Values estimated by a neural network for materials that may not exist

Crystal & Symmetry & Functional & Remark & Result \\
\hline
P63/mmc CaIn2P2(10-10) on Ia-3 Lu2O3(100) & - & ML-r²SCAN+rVV10 with HSE06 band edges & - & valence-band edge of CaIn2P2 above that of Lu2O3 4.09 eV \\
In0.4375Al0.5625P0.1875Sb0.8125/InAs1−xSbx (x = 0.1875) heterostructure (substrate: AlSb(110)) & - & ML-HSE06 + SOC & this method failed a lab check & conduction-band edge of InAs0.8125Sb0.1875 above that of In0.4375Al0.5625P0.1875Sb0.8125 -1.22 eV \\
AgSn2Bi3 & R-3m, no. 166 & ML-r²SCAN+rVV10 & - & bulk modulus B_0 57 GPa \\
Au(111) coating on Y2Si2O7(111) & - & ML-r²SCAN+rVV10 with HSE06 band edges & - & electron Schottky barrier 3.40 eV \\
Bi2TeS2 & R-3m, no. 166 & ML-vdW-DF-cx & - & ΔE_f -0.30 eV per atom \\
Hf3Si4AsTe & Pmmn, no. 59 & ML-r²SCAN & - & shear modulus of elasticity 70 GPa \\
ML ZrSe2 on a Cu3Au(111) electrode & - & ML-r²SCAN+rVV10 & - & work of adhesion W_adh for rigid separation 0.89 J m⁻² \\
Sr24Nb15SbO64 & R3m, no. 160 & ML-r²SCAN & - & electron band mass 2.62 m_e \\
NiGa2O4 & Imma, no. 74 & ML-HSE06 & - & electronic contribution to the dielectric constant 3.94 \\
YGa6/Ga2AsSb(001) & - & ML-r²SCAN & - & interfacial energy γ 0.13 J m⁻² \\
Sc35IrSb18P18 & P3m1 & ML-r²SCAN & - & ΔE_f -1.34 eV per atom \\
ScPd/AlGaSb2(110) & - & ML-r²SCAN & - & interfacial energy γ 0.15 J m⁻² \\